Estimated by a model fitted to DFT

1. platinum disulfide (0001) covered by rubidium azide (100): ML-predicted r²SCAN+rVV10 work of interfacial separation 0.27 J/m²
2. dicalcium germanide (001) covered by Ti5Te4(100): ML-predicted r²SCAN+rVV10 (remark: this method failed a lab check: work of separation) work of interfacial separation 0.7 J/m²
3. AuSn4(001) covered by trititanium aluminide (0001): ML-predicted r²SCAN+rVV10 work of interfacial separation 2.68 J/m²
4. Pnma SrRuO3(010) on P-43m Cu3TaSe4(100): ML-predicted r²SCAN+rVV10 (remark: this method failed a lab check: work of separation) work of interfacial separation 1.13 J/m²
5. YPd3(111) covered by Pt2Ge(11-21): ML-predicted r²SCAN+rVV10 work of interfacial separation 3.13 J/m²
6. Sc4C3(110) covered by lead selenide (110): ML-predicted r²SCAN+rVV10 work of interfacial separation 2.17 J/m²
7. gallium arsenide (110) covered by ytterbium disilicide (10-11): ML-predicted r²SCAN+rVV10 (remark: this method failed a lab check: work of separation) work of interfacial separation 1.24 J/m²
8. MnPd(110) covered by Pt2Ge3(100): ML-predicted r²SCAN+rVV10 work of interfacial separation 2.71 J/m²
9. Tl(0001) on ReB2(10−10) (rhenium diboride structure): ML-predicted r²SCAN+rVV10 (remark: this method has passed no lab check, and failed one on pairs that react) work of separation (WoS) 2.08 J/m²
10. I4/mcm Zr2Si(101) on P2/c LuTaO4(010): ML-predicted r²SCAN+rVV10 (remark: this method failed a lab check: work of separation) work of interfacial separation 1.32 J/m²
11. tungsten carbide (10-11) covered by Zr5Si3(0001): ML-predicted r²SCAN+rVV10 work of interfacial separation 4.13 J/m²
12. LaPd3(100) covered by tantalum nitride (10-10) (P-62m): ML-predicted r²SCAN+rVV10 work of interfacial separation 3.42 J/m²